Rough figures, taken from calculations and perturbed at random.

In approximate HSE06, the E_b (energy released on pairing) for neutral pair from neutral constituents associated with In on Ga's site next to In on Ga's site in β-Ga2O3 (C2/m) is 0.1 eV.
The approximate HSE06 value of the E_b (energy released on pairing) for neutral pair from neutral constituents for the complex formed by a substitutional aluminum dopant and a substitutional boron dopant (Al_Ge–B_Ge) in diamond-cubic Ge is -0.1 eV.
For the complex formed by a titanium-for-magnesium substitution and an oxygen vacancy defect (Ti_Mg–Vac_O) in rock-salt MgO, the E_b (energy released on pairing) for neutral pair from neutral constituents at the approximate HSE06 level of theory is about 0.29 eV.
With exchange and correlation described by approximate HSE06, the E_b (energy released on pairing) for neutral pair from neutral constituents for Mg on Zn's site next to interstitial Li in wurtzite ZnO (P63mc) is about -0.08 eV.
Going by approximate HSE06, the E_b (energy released on pairing) for neutral pair from neutral constituents for the complex formed by a carbon-for-oxygen substitution and interstitial gallium (C_O–Ga_i) in beta-Ga2O3 (No. 12) should be about 3.47 eV.
In approximate HSE06, the E_b (energy released on pairing) for neutral pair from neutral constituents associated with the complex formed by a boron-for-silicon substitution and a fluorine-for-oxygen substitution (B_Si–F_O) in alpha-quartz O2Si (No. 154) (remark: the host may rearrange around F_O(0)) is about 6.70 eV.
According to approximate HSE06, the E_b (energy released on pairing) for neutral pair from neutral constituents for Be on Ga's site next to a vacancy of As in zinc-blende GaAs (F-43m) (remark: v_As can rearrange into a lower defect) equals 1.45 eV.
Going by approximate HSE06, the E_b (energy released on pairing) for neutral pair from neutral constituents for the complex formed by a zinc antisite on the gallium site and a hydrogen interstitial (Zn_Ga–H_i) in GaInO4Zn (No. 10, an ordered alloy) should be 2.8 eV.
Entry for the complex formed by a nitrogen-for-oxygen substitution and an oxygen vacancy defect (N_O–Vac_O) in beta-Ga2O3: approximate HSE06 E_b (energy released on pairing) for neutral pair from neutral constituents = about 0.67 eV.
The E_b (energy released on pairing) for neutral pair from neutral constituents for the complex formed by an aluminum-for-titanium substitution and a sodium-for-strontium substitution (Al_Ti–Na_Sr) in tetragonal O3SrTi (remark: sensitive to the host's soft mode; the perfect host can distort, which the reference lacks; the host may rearrange around Al_Ti–Na_Sr(0)), according to approximate HSE06, is about 1.11 eV.
The entry for the complex formed by a fluorine-for-oxygen substitution and a gallium-for-magnesium substitution (F_O–Ga_Mg) in rock-salt MgO records the approximate HSE06 E_b (energy released on pairing) for neutral pair from neutral constituents as 2.57 eV.
Property: E_b (energy released on pairing) for neutral pair from neutral constituents; system: the complex formed by a tungsten-for-hafnium substitution and an yttrium-for-hafnium substitution (W_Hf–Y_Hf) in ordered Hf0.5Zr0.5O2 (No. 7, an ordered alloy); approximate HSE06 value: about 2.26 eV.
Within approximate HSE06, the E_b (energy released on pairing) for neutral pair from neutral constituents for the complex formed by a phosphorus-for-silicon substitution and a phosphorus-for-silicon substitution (P_Si–P_Si) in 3C-CSi comes to about -0.19 eV.
As for the complex formed by a copper-for-zinc substitution and a lithium interstitial (Cu_Zn–Li_i) in wurtzite OZn, the E_b (energy released on pairing) for neutral pair from neutral constituents with approximate HSE06 comes out at 1.16 eV.
Based on approximate HSE06, the E_b (energy released on pairing) for neutral pair from neutral constituents for Bi on Si's site next to interstitial Cl in diamond cubic Si (Fd-3m) is estimated at 0.2 eV.
[approximate HSE06] The E_b (energy released on pairing) for neutral pair from neutral constituents for the complex formed by an aluminum-for-silicon substitution and an yttrium-for-hafnium substitution (Al_Si–Y_Hf) in hafnon (HfO4Si) is -0.26 eV.
Within approximate HSE06, the E_b (energy released on pairing) for neutral pair from neutral constituents for the complex formed by a silicon-for-gallium substitution and a zirconium-for-gallium substitution (Si_Ga–Zr_Ga) in beta-Ga2O3 comes to about -0.24 eV.
According to approximate HSE06, the E_b (energy released on pairing) for neutral pair from neutral constituents for the complex formed by an aluminum-for-hafnium substitution and a scandium-for-hafnium substitution (Al_Hf–Sc_Hf) in o-HfO2 (No. 29) (remark: the host may rearrange around Al_Hf–Sc_Hf(0)) equals about 1.1 eV.
